Machine-learning estimates for materials that may not exist.

Formula & Method & Remark & Result \\
\hline
MoO3 (100) on Sr3V2O8 (01-12) & ML-r²SCAN+rVV10 with HSE06 band edges & - & valence-band edge of MoO3 above that of Sr3V2O8 -1.84 eV \\
KCl (100) on NiF2 (110) & ML-r²SCAN+rVV10 with HSE06 band edges & - & valence-band edge of KCl above that of NiF2 0.56 eV \\
SrHBr (001) on rhombohedral MoS2 (0001) & ML-r²SCAN+rVV10 with HSE06 band edges & - & valence-band edge of SrHBr above that of MoS2 -1.25 eV \\
CaF2 (111) on TeO2 (100) & ML-r²SCAN+rVV10 with HSE06 band edges & - & valence-band edge of CaF2 above that of TeO2 -2.88 eV \\
ScAl3C3 (0001) on trigonal SiO2 (10-10) & ML-r²SCAN+rVV10 with HSE06 band edges & - & valence-band edge of ScAl3C3 above that of SiO2 4.85 eV \\
TiS2 (0001) on TiCoSb (110) & ML-r²SCAN+rVV10 with HSE06 band edges & - & valence-band edge of TiS2 above that of TiCoSb 0.49 eV \\
Cu2WS4 (001) on SrBr2 (001) & ML-r²SCAN+rVV10 with HSE06 band edges & - & valence-band edge of Cu2WS4 above that of SrBr2 0.44 eV \\
ZnSiAs2 (110) on BeS (100), fit 2 & ML-r²SCAN+rVV10 with HSE06 band edges & - & valence-band edge of ZnSiAs2 above that of BeS 1.70 eV \\
Cu2SiS3 (010) on BaTi2O5 (001) & ML-r²SCAN+rVV10 with HSE06 band edges & - & valence-band edge of Cu2SiS3 above that of BaTi2O5 1.70 eV \\
Ba2ZrO4 (001) on AlInN2 (010) [wurtzite (10-10)] & ML-r²SCAN+rVV10 with HSE06 band edges & - & valence-band edge of Ba2ZrO4 above that of AlInN2 -1.19 eV \\
SiC (110) (F-43m) on GaAs (110) & ML-r²SCAN+rVV10 with HSE06 band edges & - & valence-band edge of SiC above that of GaAs -1.14 eV \\
BaGeO3 (001) on Ta2O5 (100) & ML-r²SCAN+rVV10 with HSE06 band edges & - & valence-band edge of BaGeO3 above that of Ta2O5 -0.42 eV \\
I-42m Cu2CdSnTe4(001) on Imma Zn2SnO4(001) [spinel (100)] & ML-r²SCAN+rVV10 with HSE06 band edges & - & valence-band edge of Cu2CdSnTe4 above that of Zn2SnO4 1.97 eV \\
Ia-3 Sc2O3(100) on I4/mmm Bi2O2Se(101) & ML-r²SCAN+rVV10 with HSE06 band edges & - & valence-band edge of Sc2O3 above that of Bi2O2Se -2.01 eV \\
CdTe (110) on Ag2GeO3 (011) & ML-r²SCAN+rVV10 with HSE06 band edges & - & valence-band edge of CdTe above that of Ag2GeO3 0.62 eV \\
PdS (101) on CuInS2 (110) & ML-r²SCAN+rVV10 with HSE06 band edges & - & valence-band edge of PdS above that of CuInS2 -0.17 eV \\
Cmc21 SrBi2Ta2O9(100) on Fm-3m CaO(100) & ML-r²SCAN+rVV10 with HSE06 band edges & - & valence-band edge of SrBi2Ta2O9 above that of CaO -0.34 eV \\
Sm2O2S (01-11) on SrAl4O7 (100) & ML-r²SCAN+rVV10 with HSE06 band edges & 4f levels left out & valence-band edge of Sm2O2S above that of SrAl4O7 1.45 eV \\
AlGaAs2 (100) [zincblende (110)] on t-HfO2 (100) & ML-r²SCAN+rVV10 with HSE06 band edges & - & valence-band edge of AlGaAs2 above that of HfO2 4.08 eV \\
OsP2 (010) on tetragonal BaTiO3 (110), fit 2 & ML-r²SCAN+rVV10 with HSE06 band edges & - & valence-band edge of OsP2 above that of BaTiO3 2.10 eV \\
Fdd2 Au2O3(110) on P2/c NiWO4(010) & ML-r²SCAN+rVV10 with HSE06 band edges & - & valence-band edge of Au2O3 above that of NiWO4 0.63 eV \\
BaTe (100) on CaIn2P2 (0001) & ML-r²SCAN+rVV10 with HSE06 band edges & - & valence-band edge of BaTe above that of CaIn2P2 -1.37 eV \\
AlAs (110) on CaF2 (110) & ML-r²SCAN+rVV10 with HSE06 band edges & - & valence-band edge of AlAs above that of CaF2 6.15 eV \\
InGaAs2 (100) [zincblende (110)] on Nb2O5 (001) & ML-r²SCAN+rVV10 with HSE06 band edges & - & valence-band edge of InGaAs2 above that of Nb2O5 3.50 eV \\